Estimates, from a fitted model

For each compound: ML-estimated energy gap [electron volts]; ML-estimated coefficient of thermal expansion [10⁻⁶/K]; ML-estimated shear modulus μ [GPa]; ML-estimated Debye temperature θ_D [kelvin]
monoclinic InB₂O₄Br (C2/m) | 4.21 12.3 32 352
Al₄C₅ | 2.35 7.3 110 823
BaScKSe₃ | 2.35 18.0 22 219
Lu₃Mg₄Tl₃CdSe₁₄ | 1.57 10.9 19 193
KRb(PSe4)2 | 2.29 28.0 7.5 154
NaBiTe₂O₆ | 3.29 18.0 22 250
Sr2SmGaS5 | 3.02 13.0 29 285
Li₂LaI₅ | 3.67 35.3 10 152
Bi0.1Cd0.9O | 2.51 13.6 42 312
Cs₂TiBiCl₉ | 2.50 29.5 6.7 140
Sr₅Au₃O₉F | 2.29 14.0 44 312
cubic In₀.₅₃Ga₀.₃₇Al₀.₀₉₇B₀.₀₀₃As (F-43m) | 0.93 6.0 35 278
Fe₁.₃Ga₀.₇O₃ | 2.17 8.6 75 584
orthorhombic La₅Au₂S₉Cl₃ (Pbcm) | 2.25 15.0 25 234
Gd₁.₁₈Sc₀.₈₂Se₃ | 1.17 12.9 33 244
SrCdGeW₀.₁₆S₃.₈₄ | 2.83 11.9 20 248
NaCaP | 1.90 20.4 31 409
InAgTeS | 1.39 6.4 14 173
CuHgTeBr | 1.78 17.5 11 132
Na₂Zn₃Sn₂Se₀.₄₈S₇.₅₂ | 2.66 12.4 15 238
H₈PtN₁.₉₈Cl₆O₀.₀₂ | 2.60 31.6 7.6 222
B1.24Ga0.76O3 | 5.77 7.5 80 687
Tl₂Cd₃Se₄ | 1.70 14.5 14 147
Zr₂N₂O₉ | 4.12 14.3 26 362
Sb₁.₉₈₅Co₀.₀₁₅S₃ | 1.68 18.7 16 213
Ba₂GeN₃ | 2.10 12.1 31 274
Sr₂BiSbO₆ | 2.81 9.9 55 376
Tl₂Zn₃Cd₉Te₁₃ | 1.47 8.2 14 159
Al₀.₂₅Cd₀.₇₅Sb₀.₄₅Te₀.₅₅ | 1.34 6.7 18 185
B1.8Cr0.2O3 | 4.04 9.4 55 691
HNiP₃O₉ | 5.36 13.2 36 487
LiTi₀.₉Sn₁.₁Se₄ | 0.75 18.1 18 215